Q: What does ML-r2SCAN+rVV10 give for the (022̄1) surface of rhombohedral Pr₄EuN₅ (R3̄m, rhombohedral)?
A: The work function is 2.74 eV.